crystal; symmetry; system; functional; remark; result
tetragonal AlAm₂TaO₆; I4/m; magnesium substituting for aluminum, in the growth environment that most promotes this defect; ML-r²SCAN with HSE06 band edges; further charges may be stable; defect formation enthalpy with the Fermi energy at midgap -0.69 eV
tetragonal TiSi₁₆Ir₉Rh; P4̄n2; -; ML-r²SCAN; -; bare plasma frequency ωpl 2.81 eV
monoclinic NaGaW₂O₈; P2/c; neutral missing oxygen atom, O-rich growth conditions; ML-r²SCAN+U; -; ΔEf 4.92 eV
rhombohedral AlTe; R3m; arsenic substituting for tellurium; ML-r²SCAN+rVV10 with HSE06 band edges; further charges may be stable; trap level Et − Ev (-1/0) 0.09 eV